{"compound": "(10-14) Sr3Cr2S6 surface", "space_group": "R-3c", "system": "from the bulk band edges", "method": "ML-HSE", "ionization potential (IP) [eV]": 4.87}
{"compound": "C8H16CoO12", "space_group": "P-1", "system": "(1-10) surface, from the bulk band edges", "method": "ML-HSE", "ionization potential (IP) [eV]": 6.12}
{"compound": "(001) Nd2PtO2 surface", "space_group": "I4/mmm", "system": "from the bulk band edges", "method": "ML-r²SCAN", "remark": "4f levels left out", "ionization potential (IP) [eV]": 5.17}
{"compound": "(100) NiAl4O7 surface", "space_group": "C2/c", "system": "from the bulk band edges", "method": "ML-HSE", "ionization potential (IP) [eV]": 8.23}
{"compound": "NiCO3", "space_group": "R-3c", "system": "(11-20) surface, from the bulk band edges", "method": "ML-HSE", "ionization potential (IP) [eV]": 8.48}
{"compound": "Zn4MnSe5", "space_group": "I-4m2", "system": "(001) surface, from the bulk band edges", "method": "ML-HSE", "ionization potential (IP) [eV]": 6.08}
{"compound": "(11-20) NiSb6O8(SO4)2 surface", "space_group": "P-6c2", "system": "from the bulk band edges", "method": "ML-HSE", "ionization potential (IP) [eV]": 6.67}
{"compound": "MgMnO2", "space_group": "P21/m", "system": "(102) surface, from the bulk band edges", "method": "ML-HSE", "ionization potential (IP) [eV]": 4.53}